Product: BaAg2Te2
ML-estimated lattice thermal conductivity: 0.496 W/(m K)